README: all listed values are machine-learned estimates of what the stated method would give and should not be cited as calculations or measurements. Some random noise has been added.

The table lists the ML-estimated DFT-HSE06 sequential binding energy (energy with which the preformed neutral cluster holds one further neutral interstitial) for the P4V complex in silicon with a single Mn interstitial attached as about 2.6 eV.
At the ML-estimated DFT-HSE06 level, the incremental binding energy (separate cluster and interstitial minus the combined complex, all neutral) for a single Na interstitial bound to the B3V cluster in diamond cubic Si (Fd-3m) is 3.51 eV.
ML-estimated DFT-r2SCAN predicts the relaxed adhesion energy (work per area to split the interface, minimized over which surface keeps the impurity) for Sn (100) bonded to anti-anatase-structured Mo2N (101) with 3.9 atoms/nm² of F in between (remark: not checked against measurements) to be 0.8 J/m^2.
Turning to Te occupying one Si site placed at the TiAl3-on-Si (111) interface (remark: an idealized interface), the ML-estimated DFT-r2SCAN energy of segregation (dopant at the optimal interface site minus dopant in the semiconductor) amounts to -2.32 eV.
The short answer is that the ML-estimated DFT-r2SCAN segregation energy (best interface site versus semiconductor bulk, negative values favour pile-up) for In on the Ge sublattice placed at the Ti5Si3 (Mn5Si3 type)-on-Ge (001) interface (remark: an idealized interface) is -1.1 eV.
[ML-estimated DFT-HSE06] The binding energy (positive if they attract) (between neutral defects) for a defect pair of silicon at the gallium position and interstitial zinc in GaSb is -0.04 eV.
Estimated segregation energy for interstitial Cr located at the Ge (001)/Sc (hcp) boundary (remark: an idealized interface) (ML-estimated DFT-r2SCAN): about -1.9 eV.
For reference, the ML-estimated DFT-r2SCAN relaxed adhesion energy (work per area to split the interface, minimized over which surface keeps the impurity) for In (101) on rutile-structured MgF2 (110) with a sheet density of 1.1e15 B atoms per cm² where the two meet (remark: not checked against measurements) is about 0.1 J/m^2.
Entry for B occupying one Si site at the buried interface of Ir-covered Si (001) (remark: an idealized interface): ML-estimated DFT-r2SCAN energy of segregation (dopant at the optimal interface site minus dopant in the semiconductor) = -0.4 eV.
